1. TiN(001)–Nb$_2$O$_5$(110) interface: ML-r2SCAN+rVV10 with HSE06 band edges Schottky barrier to the conduction band 0.55 eV
2. ML phosphorene/Co(0001): ML-r2SCAN+rVV10 with HSE06 band edges (remark: this method failed a lab check) Schottky barrier to the conduction band 0.57 eV